# A fitted model's guesses (not simulated directly)

- WAlFe2P4 in P-6m2: ML-r2SCAN permittivity at 633 nm (ε2) 18
- TaAl12Si3 in P4/mmm: ML-r2SCAN width of hyperbolic range 0.00 eV
- Ca3Pd12Bi in P4/mmm: ML-r2SCAN interband ε2 (1.25 eV) 27
- ordered NpTl2CuI1.5Br4.5 in P-1: ML-r2SCAN+rVV10 shifted to the HSE06 gap predicted onset above band gap 0.15 eV
- Ti4Al2VGePt8 in Pm-3m: ML-r2SCAN density 13 g/cm³
- Bi2Te2Cl7 in P4/n: ML-r2SCAN+rVV10 hole mass (in the ab plane) 8 m_e
- Sr2IrPtBi4 in Amm2: ML-r2SCAN interband ε2 (0.5 eV) 52
- Zr5Bi in Cmmm: ML-r2SCAN states at Fermi level with spin-orbit coupling 1.1 per eV per atom